# Predictions of a model fitted to DFT for real and hypothetical materials (not calculations)

Crystal & Method & Spacing [Å] \\
\hline
Ag(111) bonded to LiGaO$_2$(010) & ML-r2SCAN+rVV10 & 2.2 \\
CuZn(110) bonded to SrVO$_3$(110) & ML-r2SCAN+rVV10 & 1.9 \\
Rh(111) on HfSi(111) (FeB structure) & ML-r2SCAN+rVV10 & 1.3 \\
CoAl(110) bonded to MgWO$_4$(010) & ML-r2SCAN+rVV10 & 2.0 \\
Li(110) bonded to YF$_3$(111) & ML-r2SCAN+rVV10 & 1.3 \\
Os(0001) bonded to Sr-terminated SrZrO$_3$(101) & ML-r2SCAN+rVV10 & 2.4 \\
Re(0001) on KBr(110) (rock salt structure) & ML-r2SCAN+rVV10 & 2.7 \\
Tl(0001) bonded to ZrSi(210) & ML-r2SCAN+rVV10 & 2.4 \\
Ir(111) bonded to MgGa$_2$O$_4$(001) & ML-r2SCAN+rVV10 & 2.3 \\
Zn(0001) bonded to polar orthorhombic hafnia-type HfO$_2$(110) & ML-r2SCAN+rVV10 & 2.3 \\
Al(111) bonded to TiSi(210) & ML-r2SCAN+rVV10 & 1.9 \\
La(001) bonded to Zr-terminated Zr$_2$SnC(0001) & ML-r2SCAN+rVV10 & 2.9 \\
V(110) bonded to BaWO$_4$(101) & ML-r2SCAN+rVV10 & 1.8 \\
Al(001) bonded to WSi$_2$(001) & ML-r2SCAN+rVV10 & 2.0 \\
Co(0001) bonded to LaAlO$_3$(10$\bar{1}$4) & ML-r2SCAN+rVV10 & 1.6 \\
Al$_3$Sc(111) bonded to TiC(001) & ML-r2SCAN+rVV10 & 1.9 \\
Cu(001) bonded to SrO(110) & ML-r2SCAN+rVV10 & 2.3 \\
Nb(110) bonded to SrVO$_3$(110) & ML-r2SCAN+rVV10 & 1.2 \\
Sn(100) bonded to diamond-type C(111) & ML-r2SCAN+rVV10 & 2.8 \\
Na(110) bonded to ZrSi(111) & ML-r2SCAN+rVV10 & 1.9 \\
Ag(111) bonded to NaCl(001) & ML-r2SCAN+rVV10 & 3.1 \\
Tl(0001) bonded to baddeleyite-type HfO$_2$(001) & ML-r2SCAN+rVV10 & 2.3 \\
Ir(001) bonded to Nb$_2$O$_5$(100) & ML-r2SCAN+rVV10 & 1.7 \\
Na(110) bonded to PbF$_2$(111) & ML-r2SCAN+rVV10 & 1.9 \\
Pd(001) bonded to TaB(101) & ML-r2SCAN+rVV10 & 1.6 \\
CoAl(110) bonded to MgF$_2$(100) & ML-r2SCAN+rVV10 & 2.2 \\
Au(001) bonded to Ti$_2$N(110) & ML-r2SCAN+rVV10 & 1.6 \\
AgMg(110) bonded to HfSi(210) & ML-r2SCAN+rVV10 & 2.1 \\
Pt(001) on ZrN(001) (rock salt structure) & ML-r2SCAN+rVV10 & 2.3 \\
AgMg(110) bonded to NbB(111) & ML-r2SCAN+rVV10 & 2.1 \\
Pd(001) bonded to TaN-terminated ε-TaN-type TaN(11$\bar{2}$1) & ML-r2SCAN+rVV10 & 1.9 \\
Re(0001) bonded to C-terminated W$_2$C(110) & ML-r2SCAN+rVV10 & 1.6 \\